| formula | space group | case | theory | remark | acceptor ionization energy (0/-1) [eV] |
|---|---|---|---|---|---|
| Li2O2 | P-62m | F on O's site | ML-r2SCAN with HSE06 band edges | further charges may be stable | 1.59 |
| gadolinium vanadate | P2/c | vacant vanadium site | ML-r2SCAN with HSE06 band edges | further charges may be stable | 1.97 |
| BaNiO3 | P63/mmc | F on O's site | ML-r2SCAN with HSE06 band edges | further charges may be stable | 2.64 |
| ordered Mg$_{0.5}$Zn$_{0.5}$Te | P$\bar{4}$m2 | zinc-on-tellurium antisite defect | ML-DD-RSH-CAM | further charges may be stable | 2.33 |
| ScRhF$_6$ | R$\bar{3}$ | aluminum-for-scandium substitution | ML-r2SCAN with HSE06 band edges | further charges may be stable | 4.39 |
| SrBiO$_2$Br | Cmcm | nitrogen-for-oxygen substitution | ML-r2SCAN with HSE06 band edges | further charges may be stable | 1.55 |
| spodumene (LiAlSi$_2$O$_6$) | - | nitrogen-for-oxygen substitution | ML-DD-RSH-CAM | further charges may be stable | 4.48 |
| ordered PbZr$_{0.25}$Ti$_{0.75}$O$_3$ | I4mm | cobalt-for-zirconium substitution | ML-HSE06 | further charges may be stable | 0.16 |
| ordered BeGe$_{0.5}$Si$_{0.5}$As$_2$ | I$\bar{4}$ | vacant arsenic site | ML-HSE06 | further charges may be stable | 0.93 |
| W$_{26}$S$_{53}$ | Cm | vacant tungsten site | ML-DD-RSH-CAM | further charges may be stable | 0.41 |
| tin dioxide | Pbcn | carbon-for-oxygen substitution | ML-r2SCAN with HSE06 band edges | further charges may be stable | 3.02 |
| ZrSnS$_3$ | Pnma | tin-on-zirconium antisite defect | ML-r2SCAN+rVV10 with HSE06 band edges | further charges may be stable | 1.32 |
| ScPtSb | F-43m | C on Sb's site | ML-HSE06 | further charges may be stable | 0.00 |
| SrMg$_2$S$_3$ | P$\bar{3}$m1 | lithium-for-magnesium substitution | ML-HSE06 | further charges may be stable | 0.28 |
| RbIn$_9$As$_8$Te$_2$ | P$\bar{4}$m2 | indium-on-arsenic antisite defect | ML-r2SCAN+rVV10 with HSE06 band edges | further charges may be stable | 0.36 |
| ordered ZnSiSb$_{0.5}$As$_{1.5}$ | C2 | tin-for-arsenic substitution | ML-DD-RSH-CAM | further charges may be stable | 0.42 |